Surrogate-model predictions

crystal & method & remark & result \\
\hline
Pm-3m HfIr3(110) on P63/mmc MnAs(10-10) & ML-predicted r2SCAN+rVV10 & - & separation work 3.8 J m-2 \\
palladium(111)/BaO-terminated barium zirconate (001) & ML-predicted r2SCAN+rVV10 & this method failed a lab check: a work of adhesion's change between two substrates & ideal work of separation (W$_{sep}$) 1.03 J m-2 \\
P4/mbm Hf$_3$Si$_2$(110)/R$\bar{3}$c Al$_6$Ge$_5$(10$\bar{1}$1) junction & ML-predicted r2SCAN+rVV10 & this method failed a lab check: work of separation & separation work 3.77 J m-2 \\
Cmcm SrSn(111) on Fm-3m Co(111) & ML-predicted r2SCAN+rVV10 & - & separation work 2.13 J m-2 \\
Pm$\bar{3}$n Nb$_3$Te(110)/Fd$\bar{3}$m YIr$_2$(110) junction & ML-predicted r2SCAN+rVV10 & - & separation work 5.26 J m-2 \\
P$\bar{3}$m1 titanium diselenide (0001)/C2/m magnesium metavanadate (10$\bar{1}$) junction & ML-predicted r2SCAN+rVV10 & this method failed a lab check: work of separation & separation work 0.29 J m-2 \\
P$\bar{6}$m2 zirconium monotelluride (11$\bar{2}$0)/Pm$\bar{3}$m SrMg(110) junction & ML-predicted r2SCAN+rVV10 & - & separation work 1.19 J m-2 \\
P$\bar{3}$m1 CaCd$_2$Sb$_2$(0001)/P$\bar{3}$m1 CaZn$_2$P$_2$(0001) junction & ML-predicted r2SCAN+rVV10 & - & separation work 0.76 J m-2 \\
Pmmn ruthenium diboride (110)/Fm$\bar{3}$m zirconia(111) junction & ML-predicted r2SCAN+rVV10 & this method failed a lab check: work of separation & separation work 1.3 J m-2 \\
Fd$\bar{3}$m MgRh$_2$O$_4$(100)/P4/nmm barium hydride chloride (101) junction & ML-predicted r2SCAN+rVV10 & - & separation work 1.65 J m-2 \\
strontium(111)/ceria(110) & ML-predicted r2SCAN+rVV10 & this method failed a lab check: a work of adhesion's change between two substrates & ideal work of separation (W$_{sep}$) 2.18 J m-2 \\
I4/mmm titanium trialuminide (001)/I$\bar{4}$2m silver zinc tin sulfide (001) junction & ML-predicted r2SCAN+rVV10 & this method failed a lab check: work of separation & separation work 1.88 J m-2 \\
P6$_3$/mmc hafnium(10$\bar{1}$1)/Fd$\bar{3}$m LaPt$_2$(110) junction & ML-predicted r2SCAN+rVV10 & - & separation work 3.95 J m-2 \\
P$\bar{6}$m2 molybdenum phosphide (10$\bar{1}$1)/Pnma titanium monosilicide (110) junction & ML-predicted r2SCAN+rVV10 & - & separation work 3.13 J m-2 \\
Pm$\bar{3}$m TbZn(100)/I4/mcm dicobalt boride (211) junction & ML-predicted r2SCAN+rVV10 & - & separation work 3.89 J m-2 \\
Fm$\bar{3}$m aluminum(111)/Pnma gadolinium scandate (110) junction & ML-predicted r2SCAN+rVV10 & this method failed a lab check: work of separation & separation work 1.37 J m-2 \\
P6$_3$/mmc AuSn(10$\bar{1}$0)/P4/mmm MnIr(110) junction & ML-predicted r2SCAN+rVV10 & - & separation work 2.67 J m-2 \\
Pnma strontium metatantalate (101)/Fm$\bar{3}$m lithium fluoride (100) junction & ML-predicted r2SCAN+rVV10 & - & separation work 0.64 J m-2 \\
Pm$\bar{3}$m YAg(100)/Pm$\bar{3}$m YZn(100) junction & ML-predicted r2SCAN+rVV10 & - & separation work 3.14 J m-2 \\
R$\bar{3}$m aluminum carbide (0001)/Pnma strontium zinc oxide (100) junction & ML-predicted r2SCAN+rVV10 & - & separation work 1.11 J m-2 \\
P-6m2 NbN(10-12) on Pnma Mg2SiO4(100) & ML-predicted r2SCAN+rVV10 & this method failed a lab check: work of separation & separation work 1.9 J m-2 \\
Fd$\bar{3}$m LuRh$_2$(100)/Pnma hafnium monosilicide (210) junction & ML-predicted r2SCAN+rVV10 & - & separation work 3.51 J m-2 \\
I4/m Ti5Te4(110) on P4/mmm TaRu(101) & ML-predicted r2SCAN+rVV10 & - & separation work 2 J m-2 \\
R$\bar{3}$m MgB$_9$N(0001)/Cmce potassium peroxide (111) junction & ML-predicted r2SCAN+rVV10 & - & separation work 0.39 J m-2 \\
Pnma palladium monosilicide (111)/P4$_2$/mnm iridium oxide (110) junction & ML-predicted r2SCAN+rVV10 & - & separation work 2.93 J m-2 \\
ruthenium(0001)/lanthanum phosphate (001) & ML-predicted r2SCAN+rVV10 & this method failed a lab check: a work of adhesion's change between two substrates & ideal work of separation (W$_{sep}$) 0.96 J m-2 \\
Pnma SrRuO3(010) on Pnma IrGe(011) & ML-predicted r2SCAN+rVV10 & - & separation work 1.77 J m-2 \\
Pnma titanium monosilicide (001)/Pnma nickel germanide (011) junction & ML-predicted r2SCAN+rVV10 & - & separation work 2.17 J m-2 \\
Pnma nickel germanide (011)/P$\bar{6}$m2 molybdenum monocarbide (10$\bar{1}$0) junction & ML-predicted r2SCAN+rVV10 & - & separation work 2.69 J m-2 \\
P6$_3$/mmc osmium(0001)/Cmcm Fe$_3$Al$_2$Si$_4$(001) junction & ML-predicted r2SCAN+rVV10 & - & separation work 4.37 J m-2 \\